Values estimated by a neural network for real and hypothetical materials (not simulated directly).

Calculations on La3Zn13Ge5Rh6 (space group Fmmm) with ML-DFT (r2SCAN) yield a best-axis ρλ of 17.8 ×10⁻¹⁶ Ω m².